Estimates, from a fitted model

# ML-estimated heat of formation [eV/at.]; ML-estimated melting point [K]; ML-estimated thermal conductivity κ [W/(m K)]
Sm₅Bi₃ -0.94 2100 2.28
ClPt₂Ga -0.59 950 19.3
Ga₁.₉P₀.₁O₃ -2.26 1800 6.4
Eu₃Y₃Fe₂O₁₂ -3.25 2100 3.92
TmTa₃S₉ (P2₁/m) -1.31 1500 1.57
Cu₃BiSe₃ -0.25 930 0.483
Se₃Si -0.40 660 1.98
SnH₃CBr₃ (P2₁/c) -0.38 370 0.90